# Learned estimates of DFT results (not first-principles results)

Zr16Be6FePt8W2 (Pm) was studied in ML-r2SCAN, where its figure of merit ρλ along the optimal transport axis equals 17 ×10⁻¹⁶ Ω m². Within ML-r2SCAN, Ca6Mg2CrIn2Ir7 (Amm2) is found to have a figure of merit ρλ along the optimal transport axis of 25 ×10⁻¹⁶ Ω m². Within ML-r2SCAN, Ca5Sm2Nb42Pd3Rh4 (Pm) is found to have a figure of merit ρλ along the optimal transport axis of 14 ×10⁻¹⁶ Ω m². AuSc6In3S2 (C2/m) was studied in ML-r2SCAN, where its figure of merit ρλ along the optimal transport axis equals 19 ×10⁻¹⁶ Ω m².